Ge₂WO₆ [C2/c] / ML-HSE06 / electronic permittivity: 3.8
Hg₀.₃₁₂₅Zn₀.₃₇₅Cd₀.₃₁₂₅Se–In₀.₄₃₇₅Ga₀.₅₆₂₅As₀.₈₁₂₅P₀.₁₈₇₅ heterointerface on a (001) InP substrate / ML-HSE06 with spin–orbit coupling (remark: this method failed a lab check) / electron barrier from the first layer into the second: 0.3 eV
SnV(AsO₄)₃ [R3c] / ML-r2SCAN / hole mass: 7 m_e
TlTi₈Nb₈As₇O₄₈ [P1] / ML-r2SCAN / bulk modulus: 76 GPa
V3Pd on GaAs(001) / ML-r2SCAN with HSE06 band edges (remark: this method failed a lab check) / electron barrier: 0.7 eV
Rb3Li6Mn2Cl15 [I41/a] / ML-r2SCAN+U+rVV10 / estimated band gap: 0.7 eV
Zr5O2N5 [C2/m], (001) surface / ML-r2SCAN+rVV10 / work function: 4.2 eV
TbInO3 [P63cm], neutral Tb vacancy, Tb-rich / ML-r2SCAN / formation energy: 14.5 eV
CdInSbTe [R3m], Ag replacing Cd, at the allowed chemical potentials that minimize its formation energy / ML-r2SCAN+rVV10 with HSE06 band edges (remark: further charges may be stable) / formation energy with Fermi level in mid gap: 0.4 eV
SrYRh₂O₆ [Pmn2₁] / ML-r2SCAN / estimated band gap: 0.0 eV
PdSe [P4₂/mbc], Br replacing Se / ML-r2SCAN with HSE06 band edges (remark: further charges may be stable) / transition level above valence band (+1/0): 0.9 eV
TlHoMo₂O₈ [C2/c], neutral Tl vacancy defect, Tl-rich conditions / ML-r2SCAN / formation energy: 3.0 eV